Estimates, from a fitted model

ML-estimated electron work function [eV]:
Cl3 H6 N1 O1 Sn1 | 4.89
BaZrH6C3 | 3.43
O1 Pt2 | 5.52
GaO2 | 5.46
CaI6 | 5.00
Cu3 Rh1 Sn1 | 4.66
Bi1 S1 Sb1 Se2 | 5.14
CeAl1.68Si0.32 | 3.01
KAl | 2.20
Si0.9975B0.0025 | 4.84
ZrS1.9Se0.1 | 5.31
Nd1 Pt6 | 4.71
Y0.1Sm0.9 | 2.87
Cs3 N60 (Pm-3n) | 4.90
Lu2 Mn1 Se4 | 4.42
Ni1 Rh3 | 5.19
LaB6.04Mg0.05 (Pm-3m) | 2.90
O3 Sr2 | 3.62
C2 Ta1 | 4.57
B6 Nb5 | 4.06
Cu1 Ni1 O2 (R-3m) | 5.63
PbBi1.7Sb0.3Te4 (R-3m) | 5.09
Rb3LiTeI6Cl2 | 4.72
B6 Mg1 | 4.12